crystal  space group  method  remark  maximum zone-center phonon frequency (no LO-TO splitting) [cm⁻¹]
LaGa<sub>18</sub>PN<sub>18</sub>  P-4m2  ML-r²SCAN  without LO-TO splitting  723
Ga3(SSe4)2(SeH)5·2H2O  P1  ML-r2SCAN+U+rVV10  without LO-TO splitting  3405
BaZn<sub>5</sub>P<sub>4</sub>  P-62m  ML-r²SCAN  without LO-TO splitting  337
Sc<sub>11</sub>Si<sub>3</sub>Se<sub>9</sub>  R-3  ML-r²SCAN  without LO-TO splitting  356